Machine-learning estimates, not calculations

PtSi(011) with a Ru(0001) overlayer
functional: estimated r2SCAN+rVV10
remark: this method has passed no lab check, and failed one on pairs that react
work of separation: 3.82 J/m²

C15 LuIr2(111)/trigonal BeF2(10-10) junction
functional: estimated r2SCAN+rVV10
remark: this method failed a lab check: work of separation
work of separation: 1.61 J/m²